Estimates, from a fitted model

For each compound: ML-estimated band gap [eV]; ML-estimated Young's modulus [GPa]
Zn3Te2MoS10: 1.97, 37
HgTiTe3S8: 1.30, 39
Ti5Tm2SrBa2Se16: 0.51, 61
Zn5SrP4: 1.24, 100
Al0.35Ga0.65N: 4.14, 290
Sn0.192Ge0.768Co0.01Mo0.03O2: 3.69, 250
K2Pt(BrO3)6: 2.79, 33
GaSb0.05N0.95 [P63mc]: 2.24, 250
HgSrS4Ge [Ama2]: 3.03, 50
Fe2Ba3SO9: 2.28, 100
MnNb2O5.94S0.06: 2.41, 160
Eu2S3: 1.69, 80
BiSF: 1.73, 55
CuGa2AgSe4: 1.66, 62
GaTe0.75S0.25: 1.61, 44
Sr2VO7P: 3.38, 90